crystal; space group; case; functional; result
Ac2Si2O7; P21/c; -; ML-r2SCAN meta-GGA; isotropic average of the lattice thermal conductivity tensor at 300 K without isotopic disorder (phonon Boltzmann equation, r2SCAN meta-GGA) 1.35 W/(m·K)
Y2Mn2Te5; R-3m; at 300 K; ML-r²SCAN+rVV10; isotope-pure lattice thermal conductivity (LTC) 1.71 W/(m·K)
Cu6Sr3Bi4S12; R3, No. 146; temperature: 300; ML-r2SCAN meta-GGA; isotropic average of the lattice thermal conductivity tensor at 300 K without isotopic disorder (phonon Boltzmann equation, r2SCAN meta-GGA) 0.60 W/(m·K)
La2BeZrO6; C2, No. 5; temperature: 300; ML-r2SCAN meta-GGA; isotropic average of the lattice thermal conductivity tensor at 300 K without isotopic disorder (phonon Boltzmann equation, r2SCAN meta-GGA) 3.6 W/(m·K)
ZnIn2Se4; P2_1/c, No. 14; -; ML-r²SCAN+rVV10; isotropic average of the lattice thermal conductivity tensor at 300 K without isotopic disorder (phonon Boltzmann equation, r2SCAN meta-GGA) 2.35 W/(m·K)
YS2; P2_1/c, No. 14; at 300 K; ML-r2SCAN meta-GGA; isotope-pure lattice thermal conductivity (LTC) 2.82 W/(m·K)
NaCuSe; Cmcm, No. 63; -; ML-r²SCAN+rVV10; isotropic average of the lattice thermal conductivity tensor at 300 K without isotopic disorder (phonon Boltzmann equation, r2SCAN meta-GGA) 1.85 W/(m·K)
Y2Fe2O3S2; P4_2/m, No. 84; at 300 K; ML-r2SCAN meta-GGA; isotope-pure lattice thermal conductivity (LTC) 4.2 W/(m·K)
Rb2Zn5As4; Cmcm, No. 63; -; ML-r²SCAN+rVV10; isotropic average of the lattice thermal conductivity tensor at 300 K without isotopic disorder (phonon Boltzmann equation, r2SCAN meta-GGA) 1.62 W/(m·K)
KTlS; Pnma, No. 62; at 300 K; ML-r2SCAN meta-GGA; isotope-pure lattice thermal conductivity (LTC) 0.64 W/(m·K)
Ba16SbO15; Fmmm, No. 69; -; ML-r2SCAN meta-GGA; isotropic average of the lattice thermal conductivity tensor at 300 K without isotopic disorder (phonon Boltzmann equation, r2SCAN meta-GGA) 1.25 W/(m·K)
BaIn2Se4; Cccm; -; ML-r2SCAN meta-GGA; isotropic average of the lattice thermal conductivity tensor at 300 K without isotopic disorder (phonon Boltzmann equation, r2SCAN meta-GGA) 1.88 W/(m·K)
Ba3Ga3NbTi2O14; P321, No. 150; -; ML-r2SCAN meta-GGA; isotropic average of the lattice thermal conductivity tensor at 300 K without isotopic disorder (phonon Boltzmann equation, r2SCAN meta-GGA) 2.66 W/(m·K)
MgIn2RhO6; P1, No. 1; at 300 K; ML-r²SCAN+U; isotope-pure lattice thermal conductivity (LTC) 8.6 W/(m·K)
KCdSb; P6_3mc, No. 186; at 300 K; ML-r²SCAN+rVV10; isotope-pure lattice thermal conductivity (LTC) 1.60 W/(m·K)
Ag2WSe4; I-42m, No. 121; temperature: 300; ML-r²SCAN+rVV10; isotropic average of the lattice thermal conductivity tensor at 300 K without isotopic disorder (phonon Boltzmann equation, r2SCAN meta-GGA) 1.56 W/(m·K)